Within ML-r2SCAN+rVV10, 1L BiOBr/IrO2(110) is found to have an unrelaxed interfacial cleavage energy of 0.74 J/m².

Within ML-r2SCAN+rVV10, 1L PdSe2/Pt(111) is found to have an unrelaxed interfacial cleavage energy of 1.78 J/m².